# Learned estimates of DFT results for real and hypothetical materials

Y in the Ru matrix (T = 600 K)
functional: ML-r²SCAN
grain boundary segregation free energy: -1.12 eV

Sn in the Pd matrix (T = 400 K)
functional: ML-r²SCAN
grain boundary segregation free energy: -0.28 eV

P in Mo at 400 K
functional: ML-r²SCAN
grain boundary segregation free energy: -1.84 eV

Mo impurity in HCP Co at T = 600 K
functional: ML-r²SCAN
grain boundary segregation free energy: -0.25 eV

N in the Cu matrix (T = 900 K)
functional: ML-r²SCAN
grain boundary segregation free energy: -0.56 eV

H in the Ta matrix (T = 400 K)
functional: ML-r²SCAN
grain boundary segregation free energy: -0.64 eV

Hg in the Al matrix (T = 550 K)
functional: ML-r²SCAN
grain boundary segregation free energy: -0.44 eV

H in the Al matrix (T = 600 K)
functional: ML-r²SCAN
grain boundary segregation free energy: -0.19 eV

Ge in Pd at 450 K
functional: ML-r²SCAN
grain boundary segregation free energy: -0.62 eV

Sr in the Pd matrix (T = 800 K)
functional: ML-r²SCAN
grain boundary segregation free energy: -1.01 eV

Co in the Pt matrix (T = 800 K)
functional: ML-r²SCAN
grain boundary segregation free energy: 0.05 eV

O in the Al matrix (T = 650 K)
functional: ML-r²SCAN
grain boundary segregation free energy: -0.31 eV

Sb in the Cu matrix (T = 800 K)
functional: ML-r²SCAN
grain boundary segregation free energy: -0.71 eV

Ta in the Al matrix (T = 500 K)
functional: ML-r²SCAN
grain boundary segregation free energy: -0.32 eV

Mn in the Pd matrix (T = 900 K)
functional: ML-r²SCAN
grain boundary segregation free energy: -0.01 eV

Sb in the Ag matrix (T = 500 K)
functional: ML-r²SCAN
grain boundary segregation free energy: -0.18 eV